Estimates for ideal, clean interfaces

## P4/mmm FePt(101) on P63/mmc GaS(0001)
ML-predicted r2SCAN+rVV10 results
remark: this method failed a lab check: work of separation
work of separation: 0.7 J/m²

## tetragonal Ta5Ge3(110) grown on hexagonal MoP(10-11)
ML-predicted r2SCAN+rVV10 results
work of separation: 4 J/m²

## Fd-3m Si(110) on Pm-3m KTaO3(110)
ML-predicted r2SCAN+rVV10 results
work of separation: 1.7 J/m²

## tetragonal In(101) grown on tetragonal K2HgO2(110)
ML-predicted r2SCAN+rVV10 results
remark: this method failed a lab check: work of separation
work of separation: 0.6 J/m²